{"compound": "Y3Zn2Si4", "space_group": "C2/m", "method": "ML-r²SCAN", "energy of formation [eV per atom]": -0.69}
{"compound": "LuPtGa2", "space_group": "I4/mcm", "method": "ML-r2SCAN+rVV10", "bulk modulus [GPa]": 126}
{"compound": "P63/mmc Sm(0001) on I-42d CuInSe2(110)", "method": "ML-r2SCAN+rVV10", "remark": "this method failed a lab check", "work of separation [J/m²]": 2.34}
{"compound": "DyWSe₃SCl", "space_group": "I4₁md", "method": "ML-r²SCAN", "electronic permittivity": 7.20}
{"compound": "melt-quenched amorphous Te₅₇S₂₅Ge₁₅As₃", "method": "ML-HSE06", "remark": "a learned potential made the glass", "predicted gap without tail states [eV]": 1.56}
{"compound": "Fe(110) on PtSi(011) (MnP structure)", "method": "ML-r2SCAN+rVV10", "remark": "this method failed a lab check", "work of separation [J/m²]": 3.49}
{"compound": "Fm-3m CaS(100) on Fm-3m MgO(100), fit 2", "method": "ML-r2SCAN+rVV10 with HSE06 band edges", "valence offset (film less substrate) [eV]": 1.16}
{"compound": "rubidium hexachloroplatinate (111) with an InGaSb₂(100) [zincblende (110)] overlayer, coincidence cell 2", "method": "ML-r2SCAN+rVV10 with HSE06 band edges", "valence offset (film less substrate) [eV]": 2.49}
{"compound": "I-4 Cu2ZnSnS4(100) on Cmcm Nb3N5(110)", "method": "ML-r2SCAN+rVV10 with HSE06 band edges", "valence offset (film less substrate) [eV]": 1.04}
{"compound": "Cu₂MoO₄(011) slab", "space_group": "Fddd", "system": "from the bulk band edges", "method": "ML-HSE06", "ionization potential [eV]": 6.13}
{"compound": "CaCe₂EuO₆", "space_group": "Pmc2₁", "method": "ML-HSE06", "energy of formation [eV per atom]": -3.33}
{"compound": "ordered Cd₀.₅Zn₀.₅S", "space_group": "I-42d", "system": "Zn-site vacancy (V_{Zn}), Δμ at the growth limit of lowest defect ΔHf", "method": "ML-r2SCAN+rVV10 with HSE06 band edges", "remark": "further charges may be stable", "formation energy with Fermi level in mid gap [eV]": 1.85}
{"compound": "Sm₃Cu₃Bi₄", "space_group": "I-43d", "method": "ML-HSE06", "energy of formation [eV per atom]": -0.72}
{"compound": "amorphous Ta39Nb22Ti20W19 oxide", "method": "ML-r2SCAN with HSE06's shift", "remark": "a learned potential made the glass; this method failed a lab check", "predicted Tauc gap [eV]": 4.14}
{"compound": "film of titanium nitride (001) on fluorite-type barium fluoride (110)", "method": "ML-r2SCAN+rVV10 with HSE06 band edges", "electron barrier [eV]": 1.92}
{"compound": "C18H10Cl2N2", "space_group": "P21", "method": "ML-r2SCAN+rVV10", "shear modulus [GPa]": 5.2}